# ML estimates for real and hypothetical materials (not calculations)

When amorphous Hf54Al46 oxynitride with 43% N is calculated with ML-r2SCAN meta-GGA (remark: a learned potential made the glass), the total dielectric constant (electronic + ionic) is 17.3.

We ran an ML model of a learned potential on amorphous Si29.6Ti2.4Sc1.7O66.4 and found that its density ρ is 2.23 g/cc.

When the interface between LaPd3 and AlP(110) is calculated with ML-r2SCAN meta-GGA, the interfacial energy γ is 0.35 J/m^2.

When amorphous Si17Hf16.3O66.7 is calculated with ML-r2SCAN with HSE06's shift (remark: a learned potential made the glass; this method failed a lab check), the estimated Tauc band gap is 6.01 eV.

We ran ML-r2SCAN+rVV10 on Zr10Ta3Hg6Te11 (space group P21/m) and found that its elastic shear modulus is 27.2 GPa.

When the KxNa1−xNbO3 (x = 0.5)/LaAlxLu1−xO3 (x = 0.75) heterojunction grown on SrTiO3(001) is calculated with an ML model of a dielectric-dependent hybrid + spin-orbit coupling (remark: this method failed a lab check), the CBO (second layer − the first layer) is 3.23 eV.

We ran ML-r2SCAN meta-GGA on the interface between Eu and diamond(111) and found that its interfacial energy γ is 2.70 J/m^2.

When amorphous Si22.1B10.8K4.5O62.6 is calculated with ML-r2SCAN+rVV10 (remark: a learned potential made the glass), the density ρ is 2.13 g/cc.

We ran ML-r2SCAN meta-GGA on the interface between NbFe and amorphous ZrO2 (remark: a learned potential made the glass) and found that its unrelaxed interfacial separation energy per unit area is 3.25 J/m^2.

We ran ML-DFT (PBEsol) on a (10-10)-oriented Fe3Ca3Ge2SbO14 surface (space group No. 150) and found that its ionization potential (IP) is 6.30 eV.

When the Pb(111)/single-layer PdSe2 junction is calculated with ML-r2SCAN+rVV10 with HSE06 band edges (remark: this method failed a lab check), the Φ_Bn is 0.66 eV.

We ran ML-r2SCAN meta-GGA on ThY2CaTe6 (space group No. 162) and found that its E_form is -1.62 eV per atom.

When Sn3Zn2MgRb2Se4S4 (space group No. 63) is calculated with ML-r2SCAN meta-GGA, the effective hole mass is 1.19 m₀.

We ran ML-r2SCAN with HSE06 band edges on LaCu2 on 4H-SiC(0001) (remark: this method failed a lab check) and found that its Φ_Bn is 1.24 eV.

When a neutral S vacancy in CrLi7Pd8S16 (space group No. 81) (S-rich) is calculated with ML-r2SCAN meta-GGA, the formation energy E_f is 1.84 eV.

We ran ML-r2SCAN meta-GGA on Sn2Ni5La5Ge3 (space group No. 76) and found that its estimated band-gap energy is 0.00 eV.